## orthorhombic Mg4Te3S (space group Pmm2, orthorhombic)
ML-r2SCAN+rVV10 results
conduction-band effective mass: 0.266 m₀

## hexagonal MgPt2 (space group P6_3/mmc, hexagonal)
ML-r2SCAN meta-GGA results
room-temperature resistivity: 21.9 uOhm cm

## K3BAs2 (space group C2/c), La on K's site, in the growth that favours it most
ML-r2SCAN+rVV10 with HSE06 band edges results
remark: further charges may be stable
E_form (EF at midgap): 2.24 eV

## orthorhombic CW2Sb4 (100) surface (space group Pnnm, orthorhombic)
ML-r2SCAN meta-GGA results
E_surf: 0.43 J/m²

## orthorhombic Tb3Cu4As2Ge2 (space group Pmmm, orthorhombic)
ML-r2SCAN meta-GGA results
room-temperature resistivity: 27.3 uOhm cm

## a-Zr30.2B7.1O46.4N16.3
ML-r2SCAN+rVV10 results
remark: a learned potential made the glass
formation energy per atom: -2.92 eV atom⁻¹

## a-SiO2/a-HfO2 heterostructure with a ternary oxide interlayer of 75 cation% Ra and 25 cation% P
ML-r2SCAN meta-GGA results
remark: a learned potential made the glass; this method failed a lab check; the HfO2 is largely crystalline
shift in threshold voltage: -1.097 V

## CaMg5V5Ag3Mo (space group Cmc21)
ML-r2SCAN meta-GGA results
room-temperature resistivity: 61 uOhm cm